Estimated by a model fitted to DFT

Within surrogate r²SCAN+rVV10, Pnma Ru4Si3(001) on Im-3m Fe(110) is found to have a work of separation of 4.16 J m-2.
Ta₂Se (001) [P4/nmm] on Lu₂Si₂O₇ (010) [C2/m] was studied in surrogate r²SCAN+rVV10 (remark: this method failed a lab check: work of separation), where its work of separation equals 0.44 J m-2.
Pd₃Te₂ (010) [Cmcm] on TbN (100) [Fm3̄m] was studied in surrogate r²SCAN+rVV10 (remark: this method failed a lab check: work of separation), where its work of separation equals 1.68 J m-2.
Hf₂Ge (101) [I4/mcm] on ZrRu (100) [Pm3̄m] was studied in surrogate r²SCAN+rVV10, where its work of separation equals 4.75 J m-2.
Ru (101̄0) [P6₃/mmc] on TiH₂ (101) [I4/mmm] was studied in surrogate r²SCAN+rVV10, where its work of separation equals 4.13 J m-2.
ScPt₃ (100) [Pm3̄m] on CdF₂ (110) [Fm3̄m] was studied in surrogate r²SCAN+rVV10 (remark: this method failed a lab check: work of separation), where its work of separation equals 2.01 J m-2.
Within surrogate r²SCAN+rVV10, Co (0001) [P6₃/mmc] on WN (101̄2) [P6̄m2] is found to have a work of separation of 4.33 J m-2.
Within surrogate r²SCAN+rVV10, PbSe (100) [Fm3̄m] on CaSO₄ (010) [Cmcm] is found to have a work of separation of 0.26 J m-2.
ThTe (110) [Pm3̄m] on ZrOS (110) [P2₁3] was studied in surrogate r²SCAN+rVV10 (remark: this method failed a lab check: work of separation), where its work of separation equals 1.77 J m-2.
Fm-3m YH2(111) on Pm-3m TbHg(100) was studied in surrogate r²SCAN+rVV10, where its work of separation equals 1.8 J m-2.
VIr₃ (110) [Pm3̄m] on YMg (110) [Pm3̄m] was studied in surrogate r²SCAN+rVV10, where its work of separation equals 4.63 J m-2.
Ta₂AlC (0001) [P6₃/mmc] on Pt (100) [Fm3̄m] was studied in surrogate r²SCAN+rVV10, where its work of separation equals 6.97 J m-2.
Within surrogate r²SCAN+rVV10, VH₂ (110) [Fm3̄m] on In (001) [I4/mmm] is found to have a work of separation of 1.48 J m-2.
Im-3m K(110) on Pm-3m LuMg(110) was studied in surrogate r²SCAN+rVV10, where its work of separation equals 0.71 J m-2.
Yb (110) [Fm3̄m] on OsAl₂ (001) [I4/mmm] was studied in surrogate r²SCAN+rVV10 (remark: this method failed a lab check: work of separation), where its work of separation equals 1.85 J m-2.
Within surrogate r²SCAN+rVV10, FeRh (110) [Pm3̄m] on ZrTe₅ (010) [Cmcm] is found to have a work of separation of 1.19 J m-2.
Tm₂O₂S (0001) [P3̄m1] on LiO (101̄2) [P6₃/mmc] was studied in surrogate r²SCAN+rVV10, where its work of separation equals 1.29 J m-2.
Within surrogate r²SCAN+rVV10, Im-3m Na(110) on I41md NbP(101) is found to have a work of separation of 1.71 J m-2.
Within surrogate r²SCAN+rVV10, W (110) [Pm3̄n] on ScNi₂ (110) [Fd3̄m] is found to have a work of separation of 6.02 J m-2.
Li (110) [Im3̄m] on MgB₇ (011) [Imma] was studied in surrogate r²SCAN+rVV10 (remark: this method failed a lab check: work of separation), where its work of separation equals 2.58 J m-2.
Within surrogate r²SCAN+rVV10, ScRh₃ (110) [Pm3̄m] on CdSe (110) [F4̄3m] (remark: this method failed a lab check: work of separation) is found to have a work of separation of 1.97 J m-2.
Within surrogate r²SCAN+rVV10, Zr₂N₂S (0001) [P6₃/mmc] on MgCl₂ (0001) [P3̄m1] is found to have a work of separation of 0.33 J m-2.
NbB (010) [Cmcm] on GeO₂ (100) [P4₂/mnm] was studied in surrogate r²SCAN+rVV10 (remark: this method failed a lab check: work of separation), where its work of separation equals 3.55 J m-2.
Within surrogate r²SCAN+rVV10, Ag (111) [Fm3̄m] on BiI₃ (0001) [R3̄] (remark: this method failed a lab check: work of separation) is found to have a work of separation of 0.45 J m-2.